Task: estimate the ML-HSE06 with spin–orbit coupling result for the In0.375Ga0.625As0.8125Sb0.1875–Al0.875In0.125As heterointerface, strained to MgS0.5Se0.5 (001) (remark: this method failed a lab check).
Answer: electron barrier from the first layer into the second 0.58 eV

Q: What does ML-HSE06 with spin–orbit coupling give for the Hg0.625Mg0.375Se0.125Te0.875–Cd0.625Hg0.375Te heterointerface, strained to CdTe (110) (remark: this method failed a lab check)?
A: The electron barrier from the first layer into the second is 0.10 eV.

Task: estimate the ML-HSE06 with spin–orbit coupling result for the Ge–ZnTe0.125Se0.875 heterointerface, strained to GaAs (001) (remark: this method failed a lab check).
Answer: electron barrier from the first layer into the second 0.10 eV

Task: estimate the ML-HSE06 with spin–orbit coupling result for AlSb/GaAs0.3125P0.6875 on GaAs(001) (remark: this method failed a lab check).
Answer: electron barrier from the first layer into the second 0.25 eV

Q: What does ML-HSE06 with spin–orbit coupling give for InAs0.1875P0.8125/In0.625Ga0.375As0.8125P0.1875 on GaAs0.625Sb0.375(001) (remark: this method failed a lab check)?
A: The electron barrier from the first layer into the second is -0.18 eV.

Q: What does ML-HSE06 with spin–orbit coupling give for the In0.625Al0.1875Ga0.1875As–Hg0.4375Cd0.4375Mg0.125S0.6875Se0.3125 heterointerface, strained to InP (001) (remark: this method failed a lab check)?
A: The electron barrier from the first layer into the second is -0.43 eV.

Q: What does ML-HSE06 with spin–orbit coupling give for Zn0.8125Cd0.1875S0.75Se0.25/AlAs0.25P0.75 on GaAs(001) (remark: this method failed a lab check)?
A: The electron barrier from the first layer into the second is -0.08 eV.

Task: estimate the ML-HSE06 with spin–orbit coupling result for the GaSb0.1875As0.8125–AlAs heterointerface, strained to InP (001) (remark: this method failed a lab check).
Answer: electron barrier from the first layer into the second 0.35 eV

Task: estimate the ML-HSE06 with spin–orbit coupling result for the In0.5625Al0.1875Ga0.25As0.75Sb0.25–GaSb heterointerface, strained to InP (001) (remark: this method failed a lab check).
Answer: electron barrier from the first layer into the second 0.65 eV

Task: estimate the ML-HSE06 with spin–orbit coupling result for the InAs–Al0.6875Ga0.3125As0.4375Sb0.5625 heterointerface, strained to GaSb (001) (remark: this method failed a lab check).
Answer: electron barrier from the first layer into the second 1.15 eV

Q: What does ML-HSE06 with spin–orbit coupling give for the Ga0.1875Al0.8125As–Ga0.875Al0.125As heterointerface, strained to Si0.875Ge0.125 (001) (remark: this method failed a lab check)?
A: The electron barrier from the first layer into the second is 0.16 eV.

Q: What does ML-HSE06 with spin–orbit coupling give for InP0.5625Sb0.4375/In0.875Ga0.125As on Al0.8125Ga0.1875Sb(001) (remark: this method failed a lab check)?
A: The electron barrier from the first layer into the second is -0.48 eV.

Task: estimate the ML-HSE06 with spin–orbit coupling result for the In0.75Ga0.25As0.5625P0.4375–GaAs heterointerface, strained to GaAs (001) (remark: this method failed a lab check).
Answer: electron barrier from the first layer into the second 0.32 eV

Q: What does ML-HSE06 with spin–orbit coupling give for GaAs/Al0.5625Ga0.4375As0.375P0.625 on GaAs(001) (remark: this method failed a lab check)?
A: The electron barrier from the first layer into the second is 0.02 eV.

Task: estimate the ML-HSE06 with spin–orbit coupling result for the Cd0.6875Zn0.3125Se–AlSb0.75As0.25 heterointerface, strained to GaAs0.125P0.875 (001) (remark: this method failed a lab check).
Answer: electron barrier from the first layer into the second 0.27 eV

Task: estimate the ML-HSE06 with spin–orbit coupling result for the Hg0.1875Cd0.8125S0.75Te0.25–AlSb0.625As0.375 heterointerface, strained to GaSb (110) (remark: this method failed a lab check).
Answer: electron barrier from the first layer into the second 1.21 eV

Q: What does ML-HSE06 with spin–orbit coupling give for the In0.4375Al0.375Ga0.1875P–GaAs heterointerface, strained to Si (001) (remark: this method failed a lab check)?
A: The electron barrier from the first layer into the second is 0.10 eV.

Q: What does ML-HSE06 with spin–orbit coupling give for the Ge0.78125Si0.21875–Ge0.28125Si0.71875 heterointerface, strained to Si0.28125Ge0.71875 (001) (remark: this method failed a lab check)?
A: The electron barrier from the first layer into the second is -0.49 eV.

Task: estimate the ML-HSE06 with spin–orbit coupling result for Al0.875Ga0.125As0.3125Sb0.6875/Zn0.5625Mg0.4375S0.4375Te0.5625 on InP(110) (remark: this method failed a lab check).
Answer: electron barrier from the first layer into the second 0.01 eV

Task: estimate the ML-HSE06 with spin–orbit coupling result for Al0.0625Ga0.9375As0.3125P0.6875/Al0.375Ga0.625P on GaAs(001) (remark: this method failed a lab check).
Answer: electron barrier from the first layer into the second -0.22 eV

Task: estimate the ML-HSE06 with spin–orbit coupling result for the InAs–Ga0.75Al0.25As heterointerface, strained to GaAs (110) (remark: this method failed a lab check).
Answer: electron barrier from the first layer into the second 0.75 eV

Task: estimate the ML-HSE06 with spin–orbit coupling result for the In0.375Al0.5Ga0.125As0.1875P0.8125–Al0.8125In0.1875As heterointerface, strained to AlAs0.25P0.75 (001) (remark: this method failed a lab check).
Answer: electron barrier from the first layer into the second -0.09 eV

Task: estimate the ML-HSE06 with spin–orbit coupling result for InP/In0.1875Al0.375Ga0.4375As on ZnSe(001) (remark: this method failed a lab check).
Answer: electron barrier from the first layer into the second 0.37 eV

Q: What does ML-HSE06 with spin–orbit coupling give for the Ga0.6875Al0.3125Sb–Ga0.3125Al0.6875Sb heterointerface, strained to In0.125Al0.875Sb (001) (remark: this method failed a lab check)?
A: The electron barrier from the first layer into the second is 0.31 eV.